{"formula": "Cu2WS4", "sg": "P-42m", "xc": "ML-r2SCAN+rVV10", "effective hole mass [m0]": 1.2}
{"formula": "Zn4Ge3HfSi4O20", "sg": "P-1", "xc": "ML-DFT-r2SCAN", "effective hole mass [m0]": 6}
{"formula": "Na3Fe5(SbO4)6", "sg": "P1", "xc": "ML-r2SCAN+U", "effective hole mass [m0]": 6}
{"formula": "Sr4P6O19", "sg": "C2/m", "xc": "ML-DFT-r2SCAN", "effective hole mass [m0]": 11}
{"formula": "AcSeF", "sg": "P63/mmc", "xc": "ML-r2SCAN+rVV10", "effective hole mass [m0]": 1.2}
{"formula": "CaCu4O5", "sg": "Pmmn", "xc": "ML-r2SCAN+U", "effective hole mass [m0]": 1.5}
{"formula": "LaTeI", "sg": "Pmmn", "xc": "ML-r2SCAN+rVV10", "effective hole mass [m0]": 0.9}
{"formula": "Al5Br2N3O20", "sg": "P-3m1", "xc": "ML-r2SCAN+rVV10", "effective hole mass [m0]": 6}
{"formula": "CsDyMo2O8", "sg": "Pbcn", "xc": "ML-DFT-r2SCAN", "effective hole mass [m0]": 5}
{"formula": "CaZn3S4", "sg": "I-42m", "xc": "ML-DFT-r2SCAN", "effective hole mass [m0]": 1.4}
{"formula": "TaMnRhGa", "sg": "F-43m", "xc": "ML-DFT-r2SCAN", "effective hole mass [m0]": 0.5}
{"formula": "C4H10CuN2O4", "sg": "C2/m", "xc": "ML-r2SCAN+rVV10", "effective hole mass [m0]": 17}